Estimates for ideal, clean interfaces

We ran ML-estimated r2SCAN+rVV10 on Nb<sub>3</sub>S<sub>4</sub>(10-10) deposited on TaAs(001) and found that its work of separation W<sub>sep</sub> is 2.55 J/m².
We ran ML-estimated r2SCAN+rVV10 on the antifluorite-structured Na<sub>2</sub>O(111)–Re(0001) interface (remark: this method failed a lab check: a work of adhesion's change between two substrates) and found that its work of separation W<sub>sep</sub> is 0.56 J/m².
When Pd<sub>13</sub>Te<sub>3</sub>(100) deposited on PbClF(001) is calculated with ML-estimated r2SCAN+rVV10 (remark: this method failed a lab check: work of separation), the work of separation W<sub>sep</sub> is 0.8 J/m².
When Im-3m Li(110) on R-3m BaSiF6(11-20) is calculated with ML-estimated r2SCAN+rVV10 (remark: this method failed a lab check: work of separation), the work of separation W<sub>sep</sub> is 0.76 J/m².